# Neural-network predictions for real and hypothetical materials (not simulated directly)

Calculations on Sr<sub>2</sub>GeP<sub>2</sub>(22-1) surface (P2<sub>1</sub>/c) with ML-r2SCAN+rVV10 yield a surface energy σ of 0.77 J m-2.